Predictions of a model fitted to DFT for known or invented materials (not first-principles results):

Be3Au2Xe3F10 [Cm] / ML-HSE06 / predicted VBM–CBM gap: 1.89 eV
ZrO2 with a Cu overlayer, with 7 interfacial O atoms per nm² / ML-r²SCAN (remark: a learned potential made the glass; this method failed a lab check) / EWF: 5.36 eV
Ti3In [P63/mmc] / ML-r²SCAN / electrical resistivity at 300 K: 70 μΩ·cm
a-SiO2/a-HfO2 (oxide layer: 75% Al + 25% V) / ML-r²SCAN (remark: a learned potential made the glass; this method failed a lab check; the HfO2 is largely crystalline) / gate threshold voltage shift: 0.123 V
Ge0.13Sb0.07Te0.8 glass / ML-r2SCAN+rVV10 (remark: a learned potential made the glass) / formation energy per atom (E_form): 0.08 eV per atom
CsTl2Al2As3Se2 [P-4m2], neutral selenium vacancy defect, Se-rich / ML-r2SCAN+rVV10 / E_f: 2.35 eV
GaSiO3 [P-31m] / ML-r²SCAN / ion-clamped dielectric constant (r²SCAN): 3.30
Sc6SnN4(101) slab [I4/mmm] / ML-GGA-PBEsol / work function: 3.05 eV
Y0.5Si0.33Ta0.09Al0.08O1.755 glass / ML-HSE06 (remark: a learned potential made the glass) / predicted bandgap with tail states: 5.41 eV
Y18P5Au10S3 [Pc] / ML-r2SCAN, quasi-harmonic to first order / direction-averaged linear expansion coefficient α_L(300 K) computed with the r2SCAN functional: 11.5 ppm/K
MgSnO2 [Pca21] / ML-r2SCAN+rVV10 / formation enthalpy: -2.14 eV per atom
(CO2)(SeO2F2) [Cmm2], (010) surface / ML-r2SCAN+rVV10 / VBM depth below vacuum: 8.59 eV